Q: What is the ML-estimated band gap E_g of LaBe2H7Al?
A: 3.24 electron volts.